These calculated values have been blurred a little, so none is exact

1. baddeleyite-type hafnium oxide, complex formed by titanium replacing hafnium and a native oxygen interstitial: approximate DFT-HSE06 binding energy Eb (Ti(Hf)× + Oᵢ× ⇌ (Ti(Hf)-Oᵢ)×, energy released on pairing) 0.29 eV